Machine-learning estimates for known or invented materials (not simulated directly)

At the ML-r2SCANh level, Al₃Be₆MgCa₂SrP₁₁ (#14) shows an estimated band gap of 1.2 eV.

According to ML-r2SCAN, CuZr2O5 (P21) has an estimated band gap of 1.0 eV.

At the ML-r2SCAN+rVV10 level, CdBa₂S₃ (#62) shows an estimated band gap of 2.5 eV.

At the ML-r2SCAN level, Pt₅Fe₂In₆Mg₈Li (#156) shows an estimated band gap of 0.0 eV.